{"formula": "cubic GaSb(110) on top of orthorhombic BaTiO3(100)", "xc": "ML-r2SCAN+rVV10", "remark": "this method failed a lab check", "ideal work of separation (W_sep) [J/m2]": 0.48}
{"formula": "NiPt2Te6", "sg": "C2/m", "xc": "ML-r2SCAN+rVV10", "ΔEf [eV/atom]": -0.33}